# Values estimated by a neural network for materials that may not exist (not calculations)

We ran ML-r2SCAN+U on Ba5Nd8Mn4O21 (Cm) and found that its hole effective mass m_h* is 17.6 m0.
We ran ML-r²SCAN on BiAl3Y4O12 (P-1) and found that its hole effective mass m_h* is 2.20 m0.
When AlCd3BiO6 (R3m) is calculated with ML-r²SCAN, the hole effective mass m_h* is 1.65 m0.
When MoLi2O4 (R-3) is calculated with ML-r²SCAN, the hole effective mass m_h* is 14.3 m0.
When NiHgFr2F6 (P42/mmc) is calculated with ML-r2SCAN+U, the hole effective mass m_h* is 1.69 m0.
We ran ML-r2SCAN+rVV10 on Fr3H2F (P21/m) and found that its hole effective mass m_h* is 1.56 m0.
When C28H34N4O2 (P-1) is calculated with ML-r2SCAN+rVV10, the hole effective mass m_h* is 8.9 m0.
We ran ML-r2SCAN+rVV10 on InRb3S3 (C2/m) and found that its hole effective mass m_h* is 6.3 m0.
We ran ML-r2SCAN+rVV10, without spin-orbit coupling, averaged at 300 K, over all directions on ordered SrTe0.8Se0.2 (Pbam) and found that its average effective mass of holes is 0.66 m0.
We ran ML-r²SCAN on Li2CeHRh5O11 (P-1) and found that its hole effective mass m_h* is 5.3 m0.
We ran ML-r²SCAN on Sc3BiTe6 (R3m) and found that its hole effective mass m_h* is 0.54 m0.
When Li2Se2O5 (Pnma) is calculated with ML-r2SCAN+rVV10, the hole effective mass m_h* is 2.59 m0.
We ran ML-r²SCAN on ReLi2CsO4 (I-4) and found that its hole effective mass m_h* is 8.5 m0.
When ZrCsF5 (Cmce) is calculated with ML-r²SCAN, the hole effective mass m_h* is 14.6 m0.
We ran ML-r2SCAN+rVV10 on ScK3S3 (P213) and found that its hole effective mass m_h* is 9.9 m0.
We ran ML-r2SCAN+rVV10 on AgYSeO (R-3m) and found that its hole effective mass m_h* is 1.00 m0.